Hg3Cs4F10 (I4/mmm) by ML-r²SCAN -> electron effective mass along [001] 0.71 m0
MnBaO2Br (Cmcm) by ML-r²SCAN+U -> electron effective mass along [001] 1.04 m0
EuPoCl (P63mc) by ML-r²SCAN+rVV10 -> electron effective mass along [001] 1.94 m0
ScAgSrTe3 (P1) by ML-r²SCAN -> electron effective mass along [001] 1.07 m0
NiAgHoF6 (P-31c) by ML-r²SCAN -> electron effective mass along [001] 0.65 m0
YGeBr5 (Immm) by ML-r²SCAN -> electron effective mass along [001] 3.3 m0
AlCd4PTe4 (P21) by ML-r²SCAN+rVV10 -> electron effective mass along [001] 0.134 m0
Rb2CuBr3 (Imm2) by ML-r²SCAN -> electron effective mass along [001] 0.41 m0
Ni2SnO4 (Imma) by ML-r²SCAN+U -> electron effective mass along [001] 0.34 m0
KGd2RbS4 (Cmcm) by ML-r²SCAN -> electron effective mass along [001] 1.52 m0
Ca3Zr4P18H8N24 (C2) by ML-r²SCAN -> electron effective mass along [001] 4.0 m0
Sn2TiSr3O9 (P-3m1) by ML-r²SCAN -> electron effective mass along [001] 0.86 m0